To the reader: each result here is what a machine-learned model estimates the named functional would give, not a calculation or measurement. Some random noise has been added.

According to ML-predicted r2SCAN, the interfacial dopant segregation energy for the B_i defect at the interface of Au on Si(111) (remark: an idealized interface) equals -1.90 eV.
The entry for bulk 2H-MoS2 containing the O_i defect and the Zn interstitial as nearest neighbours records the ML-predicted HSE06 pair dissociation energy (energy needed to split the neutral pair into isolated neutral defects) as 1.1 eV.
We report the ML-predicted HSE06 binding energy for one Ti atom in place of a host B atom in the first coordination shell of the Cd_B substitutional defect in cubic BN (remark: all defects neutral) as 4.0 eV.
Evaluating the relaxed work of adhesion for a layer of Ta(110) on a substrate of YF3(111) (β-YF3 structure) with 13.4 Cl atoms per square nanometre sandwiched between them (remark: not checked against measurements) with ML-predicted r2SCAN gives 0.6 J/m2.
In the case of the Al_i defect bound to the P3V complex in Ge, the sequential binding energy (energy with which the preformed neutral cluster holds one further neutral interstitial) from ML-predicted HSE06 is 5.1 eV.
We report the ML-predicted r2SCAN+rVV10 work of separation after relaxation for the interface between Cr(110) and anti-CdI2-type Ta2C(01-11) containing B at a dose of 3.4e14 cm^-2 (remark: this method has passed no lab check, and failed one on pairs that react) as 4.10 J/m².
For a single Zn3V defect in Ge after capturing the W interstitial, we find the ML-predicted HSE06 neutral-interstitial binding energy to be about 2.4 eV.
For a pair of adjacent defects in monoclinic HfO2 comprising interstitial Au and an extra B atom between lattice sites, the pair dissociation energy (energy needed to split the neutral pair into isolated neutral defects) at the ML-predicted HSE06 level of theory is 2.3 eV.
The ML-predicted r2SCAN prediction for the solute segregation energy (energy with the dopant at its preferred interface site less that with it in the semiconductor) of an interface between Zr5Si3 and Si(111) containing the B interstitial (remark: an idealized interface) is about -5.4 eV.
For a system consisting of La (fcc) on Si(001) with a single Ti interstitial at the interface (remark: an idealized interface), the ML-predicted r2SCAN segregation energy (best interface site versus semiconductor bulk, negative values favour pile-up) is about -1.3 eV.
In ML-predicted HSE06, the neutral-state binding energy associated with one O atom in an interstitial position trapped at a vacancy left by a missing Si atom in SiGe (F-43m) is 1.42 eV.
ML-predicted HSE06 cluster binding energy (isolated neutral vacancy and dopants minus the neutral cluster) for the vacancy-centred MgB2V cluster in Ge: 1.7 eV.
The value we adopt for the ML-predicted r2SCAN dopant segregation energy (positive if the dopant prefers the semiconductor interior to every interface site) of an extra B atom between lattice sites at the buried interface of Hf5Si3-covered Si(111) (remark: an idealized interface) is -2.7 eV.
For substitutional Mo on the Zn site as a nearest neighbour of the C-on-O substitution in ZnO (P63mc) (remark: all defects neutral), ML-predicted HSE06 gives the defect-pair binding energy as about 4.59 eV.
Within ML-predicted r2SCAN, the work of separation (relaxed separated slabs minus the joined interface, per unit area, with the impurity on its preferred side) for the Au(111)-on-rock salt-type NbN(001) interface carrying 1.9e14 atoms/cm² of B (remark: not checked against measurements) comes to 1.3 J/m2.
The ML-predicted HSE06 functional places the defect-pair binding energy (all species neutral, positive for attraction) for Si at a site normally held by Ge with a single Pd interstitial as its nearest neighbour in Ge at 0.5 eV.
Evaluating the neutral-pair binding energy (positive when the pair is more stable than its separate neutral parts) for one Ge atom in place of a host Zn atom with the Ti interstitial as its nearest neighbour in zinc-blende ZnTe with ML-predicted HSE06 gives 1.1 eV.
